Task: estimate the ML-r2SCAN meta-GGA result for hexagonal Ir6Ge2B [P-62m].
Answer: mean imaginary part of the interband dielectric function from 800 to 2500 nm 41

Q: What does ML-r2SCAN meta-GGA give for tetragonal Ru2Ga2Sc5Y4C3 [P4mm]?
A: The mean imaginary part of the interband dielectric function from 800 to 2500 nm is 24.

Task: estimate the ML-r2SCAN meta-GGA result for orthorhombic Zn2Zr [Cmcm].
Answer: mean imaginary part of the interband dielectric function from 800 to 2500 nm 33

Q: What does ML-r2SCAN meta-GGA give for orthorhombic Cu3GeSe2S2 [Fmm2]?
A: The mean imaginary part of the interband dielectric function from 800 to 2500 nm is 4.

Task: estimate the ML-r2SCAN meta-GGA result for orthorhombic Rh3Co3Mo2 [Pmmm].
Answer: mean imaginary part of the interband dielectric function from 800 to 2500 nm 63

Task: estimate the ML-r2SCAN meta-GGA result for SrNi9P5 [P21].
Answer: mean imaginary part of the interband dielectric function from 800 to 2500 nm 39

Q: What does ML-r2SCAN meta-GGA give for tetragonal Fe2TiGe2 [I4/mmm]?
A: The mean imaginary part of the interband dielectric function from 800 to 2500 nm is 38.

Q: What does ML-r2SCAN meta-GGA give for orthorhombic Zr6Cu2P3Rh [Cmcm]?
A: The mean imaginary part of the interband dielectric function from 800 to 2500 nm is 36.